Crystal  Symmetry  System  Theory  Remark  Result
ScSb contact on BP(110)  -  -  ML-r2SCAN with HSE06 band edges  this method failed a lab check  φ_Bn 1.3 eV
Mg₂FeIr₅Mo₂  P4/mbm, no. 127  V_Fe (q = 0), Fe-rich regime  ML-r2SCAN meta-GGA  -  defect formation energy 1.8 eV
alpha-Pb₂BiVO₆  -  (113̄)-oriented surface  ML-r2SCAN meta-GGA  -  hydrogen adsorption energy calculated with the r²SCAN functional -0.2 eV
KGaSiO₄  P31c, no. 159  (101̄0)-oriented surface  ML-r2SCAN+rVV10  -  VBM depth below vacuum 5.4 eV
BaBi₂O₄  Pnma, no. 62  -  ML-r2SCAN meta-GGA  -  ε_elec from r2SCAN 5.0
Ba2Ni17  R-3m  (0001) surface  ML-r2SCAN meta-GGA  -  specific surface energy 0.7 J/m2
K2CdZnAs2  Ibam  -  ML-r2SCAN meta-GGA  -  K_0 31 GPa
a-Al₂O₃-BaO-B₂O₃-SiO₂ (molar ratio 23.1:39.5:12.9:24.5)  -  -  ML-r2SCAN meta-GGA  a learned potential made the glass  static dielectric constant 9
Sr₂PdPtS₄O₁₆  R3̄, no. 148  (011̄5)-oriented surface, from the bulk band edges  ML-HSE06 hybrid DFT  -  VBM depth below vacuum 7.8 eV
Sc₂SeS  R3m, no. 160  -  ML-r2SCAN meta-GGA  -  ω_p 1.1 eV
Co₂Si contact on Cd₂SeTe(001)  -  -  ML-r2SCAN meta-GGA  -  interfacial energy 1.6 J/m2
amorphous As29Ge11Te60  -  -  ML-r2SCAN+rVV10  a learned potential made the glass  density (d) 5.3 g cm⁻³
MgO(100) [Fm3̄m]/GeTe(112̄0) [R3m] junction, coincidence cell 2  -  -  ML-r2SCAN+rVV10 with HSE06 band edges  -  valence band offset (film relative to the substrate) -1.7 eV
Ti₅Ge₃ contact on β-Ga₂O₃(2̄01)  -  -  ML-r2SCAN meta-GGA  -  interfacial energy -2.3 J/m2
PdSn4 on Si(110), with segregated Se  -  -  ML-r2SCAN meta-GGA  -  interfacial energy 0.5 J/m2
YCu₂ contact on H-terminated diamond(111)  -  -  ML-r2SCAN with HSE06 band edges  this method failed a lab check  φ_Bn 3.5 eV
ML PdSe₂ on a Cu(110) electrode  -  -  ML-r2SCAN+rVV10  -  unrelaxed work of separation W_sep 1.9 J/m2
LiMgCd3InO6  C2/c  -  ML-r2SCAN meta-GGA  without LO-TO splitting  highest-frequency Γ mode without LO–TO splitting 543 1/cm
Ag(111) [Fm3̄m]/TiNiSn(110) [F4̄3m] contact  -  -  ML-r2SCAN+rVV10 with HSE06 band edges  this method failed a lab check  φ_Bn 0.1 eV
CrOs  Pmma, no. 51  (012)-oriented surface  ML-r2SCAN meta-GGA  -  work function Φ 4.6 eV
Fe2(SO3)2(SO4)  C2/c  N on O's site  ML-HSE06 hybrid DFT  further charges may be stable  acceptor level (0/-) above E_v 1.6 eV
BiCuOTe  P4/nmm, no. 129  V_O (q = 0), O-rich regime  ML-r2SCAN meta-GGA  -  defect formation energy 3.4 eV
HfS₂  Fd3̄m, no. 227  F_S  ML-r2SCAN with HSE06 band edges  further charges may be stable  donor level (+/0) above E_v 1.4 eV
Ru2Pd3Sb5  Pmm2  (111) surface  ML-r2SCAN+rVV10  -  specific surface energy 1.3 J/m2